Provenance: each value below was estimated by a machine-learned model emulating the named method, and none was calculated or measured. Some random noise has been added.

The interstitial trapping energy (energy before capture minus energy after, neutral charge states throughout) for interstitial Mo bound to the vacancy-centred Bi3V cluster in silicon, according to ML-HSE06, is about 1.27 eV.
According to ML-r2SCAN, the segregation energy (dopant energy at the best interface site minus that inside the semiconductor) for one Nb atom in an interstitial position at the Ge(111) face beneath a layer of Pd2Si (remark: an idealized interface) equals -2.8 eV.
System: an interstitial Pt atom at the interface that Si(110) forms with Ti (remark: an idealized interface); functional: ML-r2SCAN; interfacial segregation energy (energy at the preferred interface site, taking the semiconductor interior as zero): about -3.6 eV.
In ML-r2SCAN+rVV10, the relaxed work of adhesion associated with Ti(0001) bonded to TiB(210) (FeB structure) with 6.0e14 B atoms per square centimetre in between (remark: this method has passed no lab check, and failed one on pairs that react) is about 5.2 J/m².
If you need the relaxed separation work (lower of the values for leaving the impurity on the film or on the substrate) for an overlayer of Ag(001) on V-ended cubic perovskite-type SrVO3(001) with S at a coverage of 0.78 ML at the buried interface (remark: this method has passed no lab check, and failed one on pairs that react), ML-r2SCAN+rVV10 gives about 1.2 J/m2.
For substitutional In at the interface of ScSi (CrB type) on SiGe(110) (remark: an idealized interface), the bulk-to-interface segregation energy at the ML-r2SCAN level of theory is -0.8 eV.
For reference, the ML-HSE06 neutral-pair binding energy (positive when the pair is more stable than its separate neutral parts) for SiGe, ordered as zinc blende (the real alloy is random) with one Pt atom in place of a host Ge atom sitting right next to one Bi atom in place of a host Ge atom is about 1.28 eV.
